Machine-learning estimates for materials that may not exist (not calculations).

ML-HSE06 hybrid DFT gives BaAu₂SnSe₄ (100) (No. 50) (from the bulk band edges) an ionization energy of 5.66 eV.

ML-HSE06 hybrid DFT gives the (10-14) surface of Rb3NaRuBr6 (R-3c) (from the bulk band edges) an ionization energy of 5.17 eV.